| Crystal | Space group | System | Method | Remark | Result |
|---|---|---|---|---|---|
| CuZrTaS5 | Cmc21 | - | ML-r²SCAN | - | formation enthalpy -1.2 eV atom⁻¹ |
| MoSe3 | P2_1 | Mo antisite on the Se site | ML-DD-RSH-CAM | further charges may be stable | acceptor level (0/-) above E_v 1.0 eV |
| Ti2Se(100) deposited on germanium(110), lattice match 2 | - | - | ML-r2SCAN+rVV10 | this method failed a lab check | interface separation energy 2.5 J/m² |
| MgNiRh2 (212) surface | P4/mmm | - | ML-r²SCAN | - | WF 4.2 eV |
| amorphous Si0.8Ta0.14La0.06O1.02N0.68 | - | - | ML-r²SCAN | a learned potential made the glass | ΔE_f -2.1 eV atom⁻¹ |
| Ru3C | P-4m2 | Ru migration by the vacancy mechanism, path: the easiest | ML-r2SCAN on a learned potential's paths | - | barrier height for migration 2.1 eV |
| CoSc2Sn (111) surface | Fm-3m | - | ML-r²SCAN | - | meta-GGA (r2SCAN) adsorption energy for *O -3.0 eV |
| Al2CdTe4 (100) surface | I-4 | - | ML-r²SCAN | - | surface energy 0.4 J/m² |
| CuS7SnTb3 | P6_3 | - | ML-r²SCAN | - | optical dielectric constant calculated with r2SCAN 7.1 |
| Al2SnTe4 | P4/nbm | Te interstitial | ML-HSE06 | further charges may be stable | donor level (+/0) above E_v 0.5 eV |
| Mg2RhSe2 | I-42d | neutral Mg vacancy, Mg-rich | ML-r²SCAN | - | energy of formation 2.1 eV |
| amorphous Ge37As24Te22Se17 | - | - | ML-r²SCAN | a learned potential made the glass | ε(0) 21 |